monoclinic CsRb2TlCl4 (space group P2/m, monoclinic); ML-r²SCAN + SOC; spin-splitting energy ΔE (VB): 0.0 meV
hexagonal LiTaTe2 (space group P63/mmc, hexagonal); ML-r²SCAN + SOC; spin-splitting energy ΔE (VB): 0.0 meV